Approximate values from a learned model for real and hypothetical materials

ML-r2SCAN+rVV10 with HSE06 band edges predicts that N on Se's site in ZrSe3 [P21/m] (in the growth that favours it most) (remark: further charges may be stable) has a defect formation energy of the +2 charge state for E_F at the valence band edge of 3.00 eV.
ML-r2SCAN with HSE06 band edges gives Ba vacancy in BaSi(PO4)2 [C2/m] (in the growth that favours it most) (remark: further charges may be stable) a defect formation energy of the +2 charge state for E_F at the valence band edge of 3.55 eV.
ML-r2SCAN+rVV10 with HSE06 band edges predicts that nitrogen at the selenium position in barium selenide [Fm-3m, no. 225] (at the allowed chemical potentials that minimize its formation energy) (remark: further charges may be stable) has a defect formation energy of the +2 charge state for E_F at the valence band edge of 0.37 eV.
ML-r2SCAN+rVV10 with HSE06 band edges gives As on In's site in Be3In2As4 [R-3m] (in the growth that favours it most) (remark: further charges may be stable) a defect formation energy of the +2 charge state for E_F at the valence band edge of 1.07 eV.
ML-r2SCAN+rVV10 with HSE06 band edges gives interstitial Al in KAl2PSe2 [P3c1] (in the growth that favours it most) (remark: further charges may be stable) a defect formation energy of the +2 charge state for E_F at the valence band edge of 0.27 eV.
ML-r2SCAN with HSE06 band edges gives S vacancy in TlCuMnS2 [I-4m2] (in the growth that favours it most) (remark: further charges may be stable) a defect formation energy of the +2 charge state for E_F at the valence band edge of 0.63 eV.
ML-r2SCAN with HSE06 band edges predicts that silver in an interstitial position in BeCN2 [I-42d, no. 122] (at the allowed chemical potentials that minimize its formation energy) (remark: further charges may be stable) has a defect formation energy of the +2 charge state for E_F at the valence band edge of 0.68 eV.
ML-r2SCAN with HSE06 band edges predicts that C on P's site in Ba3(BO3)P [P63/mmc] (in the growth that favours it most) (remark: further charges may be stable) has a defect formation energy of the +2 charge state for E_F at the valence band edge of 2.10 eV.
ML-r2SCAN with HSE06 band edges predicts that a vacant magnesium site in magnesium silicon phosphide [I-42d, no. 122] (at the allowed chemical potentials that minimize its formation energy) (remark: further charges may be stable) has a defect formation energy of the +2 charge state for E_F at the valence band edge of 1.74 eV.
ML-r2SCAN+rVV10 with HSE06 band edges predicts that a tellurium-on-sulfur antisite defect in Al2TeS2 [I41md, no. 109] (at the allowed chemical potentials that minimize its formation energy) (remark: further charges may be stable) has a defect formation energy of the +2 charge state for E_F at the valence band edge of 0.45 eV.
ML-r2SCAN with HSE06 band edges gives Co on Sc's site in ScNbO4 [P2/c] (in the growth that favours it most) (remark: further charges may be stable) a defect formation energy of the +2 charge state for E_F at the valence band edge of -1.63 eV.
ML-r2SCAN with HSE06 band edges predicts that nickel at the magnesium position in Ag2MgSiSe3S [Cm, no. 8] (at the allowed chemical potentials that minimize its formation energy) (remark: further charges may be stable) has a defect formation energy of the +2 charge state for E_F at the valence band edge of 1.06 eV.